Estimates, from a fitted model

Table. ML-estimated band gap [eV].
Y3Si6N11: 4.20
SrSbIO2: 3.23
Bi2CrBr2O11: 2.68
ZrY2Se5: 1.00
BaGa2P4O14: 5.83
Ni0.92Zn0.08O: 3.88
NaPPbSe4: 1.95
Co2La2S2O3: 1.49
KSiB3O7: 7.41
MgN2H6Cl1.9Br0.1: 6.38
P2Te5: 1.01
CaZrO1.09S1.91 [Pnma]: 2.69
TiCu3NaS4: 2.13
Gd3Si2Te8Br: 1.06
Be0.09Zn0.91Se: 2.85
Ga2SrSiS6: 3.64
Ca0.02Cd0.98PSe3: 2.33
Ga0.41In0.59As0.113Sb0.887: 0.32
Sb0.96Bi0.04SeI: 1.59
Pt4AlS8: 1.00
Mg2BO4: 7.10
Cs4Ba2Zn6SiTe12: 1.92
Ir2Yb2S7: 0.94
chalcopyrite-type BeSiP2: 2.05